Estimates for ideal, clean interfaces

We ran surrogate r2SCAN+rVV10 on zircon-type HfSiO4(101) with a cubic ScPt(110) overlayer (remark: this method failed a lab check: work of separation) and found that its work of separation is 2.2 J/m².
When rhombohedral RbDyO2(10-14) with a CsCl-type LiTl(110) overlayer is calculated with surrogate r2SCAN+rVV10 (remark: this method failed a lab check: work of separation), the work of separation is 0.8 J/m².
We ran surrogate r2SCAN+rVV10 on tetragonal Ba3In2O6(001) with a trigonal Sc2C(0001) overlayer (remark: this method failed a lab check: work of separation) and found that its work of separation is 3.1 J/m².
When cubic MgAg(100) with a trigonal PtSe2(0001) overlayer is calculated with surrogate r2SCAN+rVV10, the work of separation is 1.3 J/m².
When trigonal La2O3(01-11) with a fcc Au(111) overlayer is calculated with surrogate r2SCAN+rVV10 (remark: this method failed a lab check: work of separation), the work of separation is 0.9 J/m².
We ran surrogate r2SCAN+rVV10 on rhombohedral BaGeF6(10-10) with a rhombohedral RbDyO2(10-14) overlayer and found that its work of separation is 0.7 J/m².
We ran surrogate r2SCAN+rVV10 on brownmillerite Ba2In2O5(100) with a cubic GaSb(100) overlayer and found that its work of separation is 2.9 J/m².
When cubic LiBr(100) with a C40 NbGe2(10-10) overlayer is calculated with surrogate r2SCAN+rVV10 (remark: this method failed a lab check: work of separation), the work of separation is 0.6 J/m².
We ran surrogate r2SCAN+rVV10 on orthorhombic YAlO3(001) with a fluorite-type NiSi2(110) overlayer (remark: this method failed a lab check: work of separation) and found that its work of separation is 1.3 J/m².
When P6/mmm NbAu2(11-20) on Fm-3m Au(110) is calculated with surrogate r2SCAN+rVV10, the work of separation is 2.8 J/m².
When rhombohedral Ti5Al2C3(0001) with a cubic YZn(100) overlayer is calculated with surrogate r2SCAN+rVV10, the work of separation is 3.4 J/m².
When pyrite-type RuSe2(100) with a cubic MgAl2O4(100) overlayer is calculated with surrogate r2SCAN+rVV10, the work of separation is 1.6 J/m².
We ran surrogate r2SCAN+rVV10 on the ζ-Fe2N-structured V2C(111)–Os(0001) interface (remark: this method has passed no lab check, and failed one on pairs that react) and found that its work of separation is 4.8 J/m².
When orthorhombic Sb2Se3(100) with an orthorhombic BaTiO3(010) overlayer is calculated with surrogate r2SCAN+rVV10, the work of separation is 0.5 J/m².
We ran surrogate r2SCAN+rVV10 on tetragonal YPO4(100) with a fcc Ac(111) overlayer (remark: this method failed a lab check: work of separation) and found that its work of separation is 1 J/m².
We ran surrogate r2SCAN+rVV10 on I41/amd Mo2N(001) on P4/mmm NbRu(101) and found that its work of separation is 4.5 J/m².
When InSe(0001) (P63/mmc) with a monoclinic Ir4Si5(001) overlayer is calculated with surrogate r2SCAN+rVV10 (remark: this method failed a lab check: work of separation), the work of separation is 0.7 J/m².
We ran surrogate r2SCAN+rVV10 on Cmc21 Si2N2O(010) on P-3m1 SrMg2Sb2(10-11) and found that its work of separation is 1.4 J/m².
We ran surrogate r2SCAN+rVV10 on Fdd2 Sr3P4(110) on Pm-3m BaSnO3(100) and found that its work of separation is 1.7 J/m².
We ran surrogate r2SCAN+rVV10 on trigonal Sc2C(01-11) with an orthorhombic NiGe(101) overlayer and found that its work of separation is 2.9 J/m².
We ran surrogate r2SCAN+rVV10 on cubic DyH2(111) with a cubic TiW(100) [bcc (100)] overlayer and found that its work of separation is 2.3 J/m².
We ran surrogate r2SCAN+rVV10 on rhombohedral InF3(10-14) with a hexagonal AlB2(0001) overlayer (remark: this method failed a lab check: work of separation) and found that its work of separation is 1.8 J/m².
We ran surrogate r2SCAN+rVV10 on I4/m Zr5Te4(110) on P4mm BaTiO3(100) (remark: this method failed a lab check: work of separation) and found that its work of separation is 1.3 J/m².
When rhombohedral TlBiS2(0001) with a B2 VTc(111) overlayer is calculated with surrogate r2SCAN+rVV10 (remark: this method failed a lab check: work of separation), the work of separation is 1.7 J/m².